The numbers that follow are not calculations or measurements: all are machine-learned estimates of what the specified method would give. Some random noise has been added.

If you need the pairwise binding energy for a defect pair in Si with a substitutional B atom next to Co on the Si sublattice (remark: all defects neutral), ML-estimated HSE06 gives about -0.2 eV.
In the case of the first-neighbour pair formed by substitutional As on the Si site and Re substituting for Si in Si, the association energy (energy released on pairing, with all species neutral) from ML-estimated HSE06 is 1.0 eV.
The short answer is that the ML-estimated HSE06 binding energy (energy released when two neutral defects form a neutral pair) for interstitial vanadium in the first coordination shell of one Li atom in place of a host Ge atom in SiGe, ordered as zinc blende (the real alloy is random) is about 2.8 eV.
The ML-estimated HSE06 functional places the neutral-state binding energy for a complex of Pt substituting for Ge and the Bi_Ge substitutional defect at nearest-neighbour separation in SiGe, ordered as zinc blende (the real alloy is random) at about 1.2 eV.
Applied to the nearest-neighbour configuration of an extra F atom between lattice sites and Na substituting for Ge in SiGe, ordered as zinc blende (the real alloy is random), ML-estimated HSE06 gives the complex binding energy (sum of the two neutral formation energies minus that of the neutral pair) as 2.4 eV.
Here the defect binding energy (pair and separate parts all uncharged, positive means bound) for SiGe with the Nb_i defect sitting right next to the Ni-on-Ge substitution is given by ML-estimated HSE06 as 1.82 eV.
Q: What is the ML-estimated HSE06 capture energy (drop in energy on adding one neutral interstitial to the neutral cluster) for silicon containing Ni at an interstitial site attached to the vacancy-dopant cluster P4V? A: 2.95 eV.
The ML-estimated HSE06 data give the incremental interstitial binding energy for Ge containing an interstitial Co atom attached to a complex of one vacancy and one Mg on adjoining lattice sites (remark: all defects neutral) as 2.1 eV.
ML-estimated HSE06 defect-pair binding energy (all species neutral, positive for attraction) for the N-on-Si substitution next to a vacant Ge site in SiGe, ordered as zinc blende (the real alloy is random): 1.4 eV.
Within ML-estimated HSE06, the pair stabilization energy (energy saved by combining two neutral defects into a neutral complex) for a single Se atom replacing Si and one Cr atom in place of a host Ge atom side by side in SiGe, ordered as zinc blende (the real alloy is random) comes to about 2.0 eV.
For a system consisting of a complex of an extra Au atom between lattice sites and the Y-on-Ge substitution at nearest-neighbour separation in germanium, the ML-estimated HSE06 association energy (energy released on pairing, with all species neutral) is 2.9 eV.
Property: binding energy of the added interstitial; system: interstitial Au held at a vacancy decorated with two Be on adjacent substitutional sites in silicon (remark: all defects neutral); ML-estimated HSE06 value: about 5.0 eV.
The ML-estimated HSE06 result for the interstitial-to-cluster binding energy of the complex formed when interstitial O joins a single P3V defect in germanium (remark: all defects neutral) is 1.42 eV.
The entry for Ge (Fd-3m) containing Au on a host lattice site and a substitutional In atom as nearest neighbours records the ML-estimated HSE06 binding energy (drop in energy from two distant neutral defects to one neutral pair) as 0.8 eV.
